Estimated by a model fitted to DFT

ML-HSE06 run on wurtzite GaN, Nb at a site normally held by Ga directly beside the N vacancy finished: complex binding energy, Nb_Ga(0) + v_N(0) → Nb_Ga–v_N(0) = 1.87 eV
estimated HSE06 run on β-Si3N4, Si interstitial paired with substitutional Mn on the Si site at nearest-neighbour distance finished: binding energy (positive if they attract) (Mn_Si(-2) + Si_i(+1) → Mn_Si–Si_i(-1)) = 3.03 eV
ML-predicted HSE06 run on 4H-SiC, Be_Si-Ca_Si pair finished: fixed-charge binding energy for Be_Si(-1) + Ca_Si(+1) → Be_Si–Ca_Si(0) = 1.56 eV
ML-HSE06 run on Hf0.5Zr0.5O2 in hafnia's polar orthorhombic form, with Hf and Zr in alternate (001) planes, Y_i [+3] finished: kinetic barrier to long-range diffusion = 2.32 eV
ML-predicted HSE06 run on wurtzite AlN, one I atom in place of a host N atom with C occupying one N site as its nearest neighbour (remark: shallow levels aren't counted) finished: position of the +2/+1 level above the VBM = 0.88 eV
ML-estimated HSE06 run on h-BN, B_N-Br_N complex (remark: shallow levels aren't counted) finished: thermodynamic charge transition level (-1/-2) from the valence band = 4.98 eV
ML-predicted HSE06 run on bixbyite In2O3, In vacancy paired with Fe at a site normally held by In at nearest-neighbour distance (remark: shallow levels aren't counted) finished: +2/+1 level relative to the VBM = 0.47 eV
ML-r2SCAN run on GeO2, interstitial Cr atoms with charge 0, α-quartz finished: migration enthalpy = 0.99 eV